formula; space group; case; functional; remark; result
Sm3O3(PO4); C2/m; (001) surface, from the bulk band edges; ML-HSE06; 4f levels left out; ionization energy 6.88 eV
bilayer Bi2TeO2; -; -; ML-r²SCAN+rVV10; this method failed a lab check; work of separation 0.359 J/m²
P21/m ZrTe3(001) on Fm-3m InTe(111); -; -; ML-r²SCAN+rVV10; this method failed a lab check; work of separation 0.51 J/m²
non-crystalline Sn0.62Ge0.28Ga0.1O1.95; -; -; ML-r²SCAN+rVV10; a learned potential made the glass; formation energy -1.72 eV/atom
InxAl1−xSb (x = 0.5)/InxAl1−xSb (x = 0.6875) interface on GaSb(110); -; -; ML-HSE06+SOC; this method failed a lab check; hole barrier from the first layer into the second -0.15 eV
CdGa4As4Se; R3m; Mg(Ga), Δμ at the growth limit of lowest defect ΔH_f; ML-r²SCAN with HSE06 band edges; further charges may be stable; formation energy with Fermi level in mid gap 0.68 eV
Al5As3S3; Pmc2_1; -; ML-r²SCAN+rVV10; -; bulk modulus 53 GPa
Hf3Pt3IrAs4; Pm; -; ML-r2SCAN; -; estimated band gap 0.00 eV
Sc2TeSe2; C2; -; ML-r²SCAN+rVV10; -; electron effective mass 0.62 electron masses
Ge2ON2; Cmc21; neutral Ge vacancy, Ge-rich; ML-r2SCAN; -; formation energy 8.14 eV
Cu2CdGeSe3O; Cm; V(Cd), Δμ at the growth limit of lowest defect ΔH_f; ML-r²SCAN with HSE06 band edges; further charges may be stable; formation energy with Fermi level in mid gap 1.36 eV
ZnBeSi2N4; I-4; Li(Be); ML-r²SCAN with HSE06 band edges; further charges may be stable; transition level above valence band (0/-1) 0.95 eV
non-crystalline boron-carbon-nitrogen-hydrogen (29 at.% B, 26 at.% C, 18 at.% N and 27 at.% H, density 2.721 g/cm³); -; -; ML-r²SCAN+rVV10; a learned potential made the glass; Young's modulus 430 GPa
Nb3Ag; C2/m; -; ML-r2SCAN; -; shear modulus 43.2 GPa
Ga4Mo2O9; P-3c1; -; ML-HSE06; -; static dielectric constant 14.5
Hf7Ta3B6CN6; P3m1; -; ML-r²SCAN+rVV10; -; shear modulus 218 GPa